compound	space group	method	polaron mass for holes [m₀]
Ag2PdAlF6	P2_12_12, No. 18	ML-r²SCAN	15
ZrTi3O8	P1, No. 1	ML-r²SCAN	6
Ba3Sr2Si2N6	C2/c, No. 15	ML-r²SCAN	4
ZrTe2O8	C2/m	ML-r2SCAN+rVV10 and r2SCAN	9
ZnInGaAsPS	Cm, No. 8	ML-r²SCAN	0.4
Tl4CePu3S8	R-3m, No. 166	ML-r2SCAN+rVV10 and r2SCAN	6
TlYP2S6	P2_1, No. 4	ML-r²SCAN	2.1
Mg3Si2Te6S4	Pnnm, No. 58	ML-r2SCAN+rVV10 and r2SCAN	0.8